Q: What does ML-r2SCAN give for a neutral V_Fe center in Sc3Co2Fe [#65] (μ_Fe at the Fe-rich limit)?
A: The formation energy E_f is 0.58 eV.

Task: estimate the ML-r2SCAN result for a neutral v_O center in V2Pt2O7 [#36] (μ_O at the O-rich limit).
Answer: formation energy E_f 2.93 eV

Q: What does ML-r2SCAN give for a neutral V_Ru center in Zn8Ru4Sr [#139] (μ_Ru at the Ru-rich limit)?
A: The formation energy E_f is 1.05 eV.

Q: What does ML-r2SCAN give for a neutral V_Y center in Y2LaSiC6 [#187] (μ_Y at the Y-rich limit)?
A: The formation energy E_f is 2.95 eV.

Task: estimate the ML-r2SCAN result for a neutral N vacancy in HfV7N8 [Fm-3m] (N-rich).
Answer: formation energy E_f 1.62 eV

Q: What does ML-HSE06 give for a neutral v_O center in VBiO4 [#88] (μ_O at the O-rich limit)?
A: The formation energy E_f is 4.00 eV.

Q: What does ML-r2SCAN give for a neutral V_Al center in AlAg2PtSc4 [#166] (μ_Al at the Al-rich limit)?
A: The formation energy E_f is 1.92 eV.

Q: What does ML-r2SCAN give for a neutral V_In center in In25Sc6Mg5Er4 [#55] (μ_In at the In-rich limit)?
A: The formation energy E_f is 0.50 eV.

Q: What does ML-r2SCAN+rVV10 give for a neutral V_O center in SiN4O12 [#14] (μ_O at the O-rich limit)?
A: The formation energy E_f is 0.78 eV.

Task: estimate the ML-r2SCAN result for a neutral V_O center in Ruddlesden–Popper Ir2Sr3O7 [#139] (μ_O at the O-rich limit).
Answer: formation energy E_f 3.13 eV

Task: estimate the ML-r2SCAN+rVV10 result for a neutral V_O center in Zr2Cu3LiO6 [#193] (μ_O at the O-rich limit).
Answer: formation energy E_f 5.11 eV

Task: estimate the ML-r2SCAN result for a neutral V_O center in Tc2BiO6 [#136] (μ_O at the O-rich limit).
Answer: formation energy E_f 3.52 eV

Q: What does ML-r2SCAN give for a neutral V_H center in GeOHCl [#148] (μ_H at the H-rich limit)?
A: The formation energy E_f is 2.22 eV.

Q: What does ML-r2SCAN give for a neutral Sr vacancy in SrAl2O4 [P21/c] (Sr-rich)?
A: The formation energy E_f is 10.88 eV.

Q: What does ML-r2SCAN+U give for a neutral O vacancy in NaMnAsO4 [Pnma] (O-rich)?
A: The formation energy E_f is 2.57 eV.

Task: estimate the ML-r2SCAN+rVV10 result for a neutral Cu vacancy in LuCuS2 [P-3] (Cu-rich).
Answer: formation energy E_f 0.46 eV